Surrogate-model predictions (not simulated directly)

Calculations on Sr2ZnBi3 (Cm) with ML-DFT-r2SCAN yield a 650 nm reflectance of 44.1 %.

With ML-DFT-r2SCAN, we obtain for a (110)-oriented surface of AlFrH₄ (I4₁/a, #88) (from the bulk band edges) a conduction band minimum below the vacuum level of 1.08 eV.

Calculations on Ra3(NdO3)As (P63/mmc) with ML-DFT-r2SCAN yield a strongest infrared line wavenumber of 273 cm-1.

Calculations on Ga₃Ge₄Pt₈Sn (P4/mmm, #123) with ML-DFT-r2SCAN yield an interband contribution to ε2 at 0.75 eV of 40.8.

With ML-DFT-r2SCAN, we obtain for In₃RhScZn (Pmma, #51) a σ_abs/V for a small spherical nanoparticle in water at λ = 400–700 nm of 12.7 μm²/μm³.

With ML-r2SCAN+rVV10, we obtain for amorphous Ga67Ge25P8 oxide (remark: a learned potential made the glass) an avg. bond length of 1.843 Å.

Calculations on BeSe₂Zn (I-42d, #122) with ML-DFT-r2SCAN yield a linear pressure coefficient of Eg of 36 meV/GPa.

Calculations on C₁₂H₂AgCl₂Rh₄ (P2/c, #13) with ML-r2SCAN+rVV10 yield a Debye sound velocity vD of 2.57 km s⁻¹.

With ML-r2SCAN+rVV10 shifted to the HSE06 gap, we obtain for Cd₃Te₄Tl₂ (Pnma, #62) a n(589 nm) of 3.94.

With ML-DFT-r2SCAN, we obtain for AlCo₂Ti₂ (P4/mbm, #127) a lowest plasmon excitation energy of 16.2 eV.

With ML-DFT-r2SCAN, we obtain for a (103)-oriented surface of CdO₈P₂Zr (I-4m2, #119) (from the bulk band edges) a conduction band minimum below the vacuum level of 3.22 eV.

With ML-DFT-r2SCAN, we obtain for BaAl2Cr2W4Se2O28 (P3) an energy separation between the two highest valence bands of 0.001 eV.